Properties predicted by machine learning.

Compound; Space group; System; Method; Remark; Result
NaAlSeS; Cc; at 300 K; ML-r2SCAN+rVV10; -; volumetric specific heat at constant volume 1.54 MJ/(m³ K)
Y2GaSi2Ge2; Pm; -; ML-r²SCAN; -; figure of merit ρλ along the optimal transport axis 14.7 ×10⁻¹⁶ Ω m²
calcium aluminum oxide (Ca3Al4O9); Cmm2; -; ML-r²SCAN; -; effective LO phonon energy ħω_LO 61.0 meV
Mg2OP2Sr2; I4/mmm; -; ML-r2SCAN shifted to the HSE06 gap; -; refractive index extrapolated to infinite wavelength 2.57
francium barium manganese hydride (Fr2BaMnH6); P-3m1; -; ML-r2SCAN shifted to the HSE06 gap; -; refractive index extrapolated to infinite wavelength 1.83
AgBF6Pb; P1; -; ML-r²SCAN; -; band gap E_g neglecting spin-orbit coupling (r2SCAN) 3.77 eV
tantalum titanium germanide (TaTi3Ge8); Cmcm; -; ML-r²SCAN; -; maximum phonon frequency 300 cm⁻¹
Ta2O5–TiO2–Bi2O3 glass (34 mol% Ta2O5, 61.1 mol% TiO2, 4.9 mol% Bi2O3); -; -; ML-r2SCAN+rVV10; a learned potential made the glass; average coordination number of the cations 5.66
BIT; R-3; -; ML-r²SCAN; -; electron eff. mass (ab plane) 2.09 m₀
RbYbBr3; Pnma; -; ML-r2SCAN+rVV10; -; gap to the next-higher conduction band 0.48 eV
NbCoMg2; P4/mmm; -; ML-r²SCAN; -; d(log moment)/d(log volume) 1.57
Cs-Rb-Ni-Bi compound Cs2Rb2NiBi2; R-3m; -; ML-r2SCAN+rVV10; -; basal-plane hole effective mass 1.90 m₀
Co3MnPdSb2Se11; C2/m; -; ML-r2SCAN+rVV10; -; SOC-corrected formation energy -0.37 eV/atom
strontium calcium sulfide (SrCaS2); R-3m; -; ML-r2SCAN+rVV10; -; stiffness coefficient c11 105 GPa
In3Pd7P4; C2/m; -; ML-r²SCAN; -; average sound speed v_avg 2.27 km/s
As2O6Ra; P2_12_12_1; (0 1 1)-oriented surface, from the bulk band edges; ML-r²SCAN; -; electron affinity χ 3.47 eV
Mg-Ti-In-Fe compound MgTi5In7Fe12; F-43m; -; ML-r²SCAN; -; ħω_p (intraband, unscreened) 2.55 eV
Sc-Rh-Ir compound Sc2RhIr5; Pbam; -; ML-r²SCAN; -; reflectance at 450 nm 56.1 %
AgF12InMoPbZn; P-1; -; ML-r2SCAN+U and HSE06; -; integrated IR intensity (strongest peak) 734 km/mol
AuBaFTe; Cmme; -; ML-r²SCAN; -; ε_0 − ε_∞ 7.1
cadmium gold tin sulfide (CdAu2SnS4); Pnnm; -; ML-r2SCAN+rVV10; -; zone-center wavenumber ν_LO of the highest longitudinal mode 378 cm⁻¹
Mn-Au-Ga compound Mn3Au4Ga; I4/mmm; -; ML-r²SCAN; -; ε″ (interband, 1 eV) 32.3
Cd3H4K2O12P4; C2/c; -; ML-HSE; -; predicted direct band gap 5.51 eV
HfZrTi2Ir2; Cmcm; -; ML-r²SCAN; -; Re(ε) at 633 nm 2.3
Mg-Al-Ga compound MgAl10Ga2; Fmmm; -; ML-r²SCAN; -; reflectance at 550 nm 89.9 %
La4Y3Bi3S11; Pccn; -; ML-r²SCAN; -; ε_0 − ε_∞ 13.8
thorium tantalum germanide (ThTa2Ge2); P4/mbm; -; ML-r²SCAN; -; figure of merit ρλ along the optimal transport axis 16.2 ×10⁻¹⁶ Ω m²
Ba-Y-Ta-Ru compound Ba2Y2Ta8Ru3; C2/m; -; ML-r2SCAN+rVV10; -; Fermi-level density of states 0.76 per eV per atom
AsMgPSn; I2_12_12_1; point defect Ge_As; ML-r2SCAN+rVV10, against HSE06's band edges; -; deepest defect energy level (above the VBM or below the CBM, whichever is closer) 0.70 eV
ClCsHf2IO12Rb; P6_322; -; ML-r2SCAN + spin-orbit coupling; -; VB spin splitting 0.08 meV
Ba7Pu7NiAs2O27; R-3m; -; ML-r2SCAN shifted to the HSE06 gap; -; photon energy at which the direct absorption coefficient reaches 10 μm⁻¹ 2.60 eV
vuagnatite (AlCaHO5Si); -; -; ML-r2SCAN shifted to the HSE06 gap; -; photon energy at which the direct absorption coefficient reaches 1 μm⁻¹ 7.77 eV